Estimates, from a fitted model

Columns: ML-estimated Debye temperature [K]; ML-estimated bulk modulus B [GPa]; ML-estimated shear modulus μ [gigapascals]; ML-estimated formation enthalpy [eV/atom]; ML-estimated thermal conductivity κ [W/(m K)]
Re$_{0.91}$Cr$_{0.09}$ 380 356 164 -0.01 25.9
HoBPt$_{3}$ 280 192 77 -0.9 27.3
Sc$_{3}$B$_{2}$ 530 100 63 -0.60 23.4
SrAg$_{4}$O$_{8}$ 300 82 34.4 -0.57 3.42
Ba$_{0.92}$Ni$_{4}$Sb$_{4.82}$Sn$_{7.18}$ 260 84 42.8 -0.33 16.9
Au$_{0.6}$Pt$_{0.4}$ 200 215 45.2 0.02 134
AuFe$_{2}$As$_{2}$ 250 106 43.5 -0.11 4.80
CsNaAl2P2O9 410 42.8 27.9 -2.9 1.60
Zr(TeO4)2 490 128 80 -1.8 5.6
HfInTiPtZr 270 136 63 -0.67 6.0
TiPd$_{2}$ 300 167 54 -0.58 24.7
LaPt$_{4}$Sb$_{12}$ 220 99 37.1 -0.52 2.98
Y$_{6}$Cu$_{16}$Si$_{7}$ [Fm$\bar{3}$m] 390 113 63 -0.49 17.2
Ca$_{2}$Pd$_{2}$Zn 260 67 27.0 -0.66 60
LaAuSi3 360 107 52 -0.55 25.3
PrCoIn 240 67 31.8 -0.35 4.60
LaO$_{3}$ 370 111 44.2 -2.4 2.49
TaGaVC 450 209 115 -0.51 26.6
CaPNi3 350 122 60 -0.67 17.9
Ti$_{3}$Rh 250 146 20.1 -0.50 10.3
CaNi3Ru4S12 400 123 57 -0.68 3.04
Re$_{3}$Ge$_{6.89}$Ga$_{0.11}$ 430 176 111 -0.04 13.5
CsLuZnO$_{3}$ 290 80 37.7 -2.6 1.91
Ga0.9Zr0.1 270 73 33.9 -0.27 22.9
Pd5NdSb2 [I4/mmm, No. 139] 210 116 30.3 -0.76 11.6
CuH$_{2}$ 410 60 28.5 0.13 5.9
Ga$_{2}$SnTi 350 91 60 -0.36 25.8
Yb$_{0.94}$Fe$_{4}$In$_{0.6035}$Sb$_{11.4665}$ 280 90 51 -0.20 1.50
Sm$_{0.01}$La$_{0.99}$Cu$_{0.97}$Sb$_{2}$ 230 73 29.1 -0.8 16.9
Co$_{5}$Sb$_{2}$ 320 127 50 -0.06 9.5
ZnHfN2 410 187 91 -1.2 6.9
CaCoSi$_{2}$ 470 97 57 -0.53 20.7